# Neural-network predictions for known or invented materials

Calculations on Pd(001) on WO3(001) (monoclinic tungsten trioxide structure) with ML-r2SCAN+rVV10 with HSE06 band edges yield an electron barrier of 0.33 eV.

Calculations on the LiF(001)–Pb(001) interface with ML-r2SCAN+rVV10 with HSE06 band edges yield an electron barrier of 6.08 eV.

With ML-r2SCAN+rVV10 with HSE06 band edges, we obtain for the zinc blende-structured BN(110)–Ag(111) interface an electron barrier of 2.07 eV.

With ML-r2SCAN+rVV10 with HSE06 band edges, we obtain for the Li₂O(111)–TiAl(101) interface an electron barrier of 4.85 eV.